Machine-learning estimates, not calculations

Task: estimate the ML-predicted HSE06 result for substitutional bromine on the sulfur site adjacent to the fluorine interstitial in 2H-MoS2 (P6_3/mmc).
Answer: binding energy of the complex (neutral pair from neutral constituents, > 0 is attractive) 1.94 eV

Q: What does ML-estimated HSE06 give for potassium interstitial migration in tetragonal ZrO2 (charge state +1)?
A: The migration barrier is 1.58 eV.

Task: estimate the estimated HSE06 result for substitutional magnesium on the lanthanum site adjacent to the hydrogen interstitial in A-La2O3 (remark: shallow levels aren't counted).
Answer: (0/2-) thermodynamic transition level above the valence band edge 3.65 eV

Task: estimate the ML-predicted HSE06 result for substitutional magnesium on the hafnium site adjacent to substitutional sulfur on the oxygen site in ferroelectric orthorhombic HfO2.
Answer: binding energy of the complex (Mg(Hf) (q = 0) + S(O) (q = +4) → (Mg(Hf)-S(O)) (q = +4), > 0 is attractive) 4.2 eV

Q: What does ML-HSE06 give for substitutional arsenic on the nitrogen site adjacent to substitutional gallium on the nitrogen site in AlN?
A: The binding energy of the complex (As(N) (q = 0) + Ga(N) (q = -1) → (As(N)-Ga(N)) (q = -1), > 0 is attractive) is 0.47 eV.

Task: estimate the estimated r2SCAN result for phosphorus interstitial migration in θ-Al2O3 (charge state +1).
Answer: migration barrier 0.64 eV

Q: What does ML-HSE06 give for a zinc monovacancy adjacent to the copper interstitial in ZnO?
A: The binding energy of the complex (neutral pair from neutral constituents, > 0 is attractive) is 5.25 eV.

Task: estimate the ML-HSE06 result for substitutional iron on the boron site adjacent to a nitrogen monovacancy in h-BN.
Answer: binding energy of the complex (Fe(B) (q = -1) + V(N) (q = -1) → (Fe(B)-V(N)) (q = -2), > 0 is attractive) 3.01 eV

Q: What does ML-estimated HSE06 give for a magnesium monovacancy adjacent to the carbon interstitial in MgO (remark: shallow levels aren't counted)?
A: The (0/-) thermodynamic transition level below the conduction band edge is 2.75 eV.

Q: What does estimated HSE06 give for N on O's site next to interstitial Li in HfZrO4 (Pc) (an ordered alloy)?
A: The binding energy of the complex (Fermi level at the host's own trapped hole's level, > 0 is attractive) is -0.54 eV.

Q: What does ML-estimated HSE06 give for substitutional tantalum on the gallium site adjacent to the hydrogen interstitial in GaN?
A: The binding energy of the complex (Ta(Ga) (q = +1) + H(i) (q = -1) → (Ta(Ga)-H(i)) (q = 0), > 0 is attractive) is 1.42 eV.

Task: estimate the ML-predicted HSE06 result for Sn on Si's site next to interstitial K in alpha-quartz SiO2 (P3221) (remark: shallow levels aren't counted).
Answer: (+/-) thermodynamic transition level above the valence band edge 4.98 eV

Q: What does surrogate HSE06 give for substitutional fluorine on the oxygen site adjacent to substitutional lanthanum on the yttrium site in C-type Y2O3?
A: The binding energy of the complex (F(O) (q = +1) + La(Y) (q = 0) → (F(O)-La(Y)) (q = +1), > 0 is attractive) is 0.07 eV.

Task: estimate the estimated HSE06 result for interstitial K next to interstitial Li in diamond cubic Si (Fd-3m).
Answer: binding energy of the complex (K(i) (q = +1) + Li(i) (q = +1) → (K(i)-Li(i)) (q = +2), > 0 is attractive) -0.27 eV

Q: What does ML-estimated HSE06 give for B on Si's site next to N on Ge's site in zinc-blende SiGe (F-43m) (an ordered alloy)?
A: The binding energy of the complex (neutral pair from neutral constituents, > 0 is attractive) is 0.76 eV.

Q: What does ML-HSE06 give for N on C's site next to O on C's site in C (Fd-3m) (remark: shallow levels aren't counted)?
A: The (0/-) thermodynamic transition level above the valence band edge is 3.42 eV.

Task: estimate the ML-estimated HSE06 result for substitutional carbon on the tellurium site adjacent to the fluorine interstitial in ZnTe.
Answer: binding energy of the complex (p-type limit, E_F = E_v, > 0 is attractive) 0.97 eV

Task: estimate the ML-predicted HSE06 result for fluorine on a lattice site adjacent to antimony on a lattice site in Ge.
Answer: binding energy of the complex (F(Ge) (q = 0) + Sb(Ge) (q = +1) → (F(Ge)-Sb(Ge)) (q = +1), > 0 is attractive) 0.99 eV

Task: estimate the ML-estimated HSE06 result for substitutional gallium on the zinc site adjacent to the fluorine interstitial in ZnSe.
Answer: binding energy of the complex (neutral pair from neutral constituents, > 0 is attractive) 2.74 eV

Q: What does surrogate HSE06 give for Sc on Si's site next to Sn on C's site in 4H-SiC (P63mc)?
A: The binding energy of the complex (Sc(Si) (q = 0) + Sn(C) (q = +1) → (Sc(Si)-Sn(C)) (q = +1), > 0 is attractive) is 1.41 eV.

Task: estimate the ML-predicted HSE06 result for substitutional manganese on the aluminum site adjacent to substitutional titanium on the aluminum site in rhombohedral perovskite LaAlO3.
Answer: binding energy of the complex (Mn(Al) (q = -1) + Ti(Al) (q = 0) → (Mn(Al)-Ti(Al)) (q = -1), > 0 is attractive) 0.18 eV

Q: What does ML-estimated r2SCAN give for antimony interstitial migration in rutile GeO2 (charge state +1)?
A: The migration barrier is 0.99 eV.

Q: What does ML-predicted HSE06 give for aluminum interstitial migration in anatase TiO2 (charge state +1)?
A: The migration barrier is 1.26 eV.

Q: What does estimated HSE06 give for antisite oxygen on the beryllium sublattice adjacent to the chromium interstitial in wurtzite BeO (P6_3mc)?
A: The binding energy of the complex (neutral pair from neutral constituents, > 0 is attractive) is 5.39 eV.

Task: estimate the surrogate HSE06 result for Be on In's site next to a vacancy of In in bixbyite In2O3 (Ia-3).
Answer: binding energy of the complex (Be(In) (q = +1) + V(In) (q = +1) → (Be(In)-V(In)) (q = +2), > 0 is attractive) 1.21 eV

Q: What does ML-estimated HSE06 give for Zr migration by the interstitial mechanism in Si3N4 (P63/m) (β-phase, charge 0)?
A: The migration barrier is 0.54 eV.

Q: What does estimated HSE06 give for Ag on Ga's site next to Ti on Ga's site in zinc-blende GaAs (F-43m)?
A: The binding energy of the complex (E_F = E_v + E_g/2, > 0 is attractive) is 0.68 eV.